These calculated values have been blurred a little, so none is exact

approximate HSE06 run on 4H-SiC (P63mc), Cl on C's site next to Mg on Si's site finished: charge-neutral pair binding energy = 6.2 eV
approximate HSE06 run on monoclinic HfO2 (P21/c), In_Hf substitutional defect and Si occupying one Hf site on neighbouring sites finished: charge-conserving binding energy for In_Hf(-1) + Si_Hf(0) → In_Hf–Si_Hf(-1) = 0.43 eV
approximate HSE06 run on 2H-WSe2, one H atom in an interstitial position with an extra H atom between lattice sites as its nearest neighbour finished: charge-conserving binding energy for H_i(0) + H_i(0) → H_i–H_i(0) = 1.61 eV
approximate HSE06 run on wurtzite GaN (P63mc), C on N's site next to a vacancy of N finished: binding energy in the neutral charge state = 2.94 eV
approximate HSE06 run on beta-Si3N4 (P63/m), 1NN complex of the Hf-on-Si substitution with a vacancy left by a missing N atom finished: charge-conserving binding energy for Hf_Si(0) + v_N(0) → Hf_Si–v_N(0) = 2.31 eV
approximate HSE06 run on wurtzite AlN (P63mc), Ca_Al-S_N pair finished: binding energy, neutral complex from neutral partners = 4.2 eV
approximate HSE06 run on zinc-blende CdTe (F-43m), substitutional chlorine on the tellurium sublattice paired with gallium on the cadmium site finished: energy gain upon Cl_Te(+1) + Ga_Cd(+1) + 2 e⁻ → Cl_Te–Ga_Cd(0) = 0.71 eV
approximate HSE06 run on HfZrO4 (Pc), Al on Zr's site next to Al on Zr's site, an ordered alloy finished: binding energy when E_F lies at the conduction band's bottom = 0.14 eV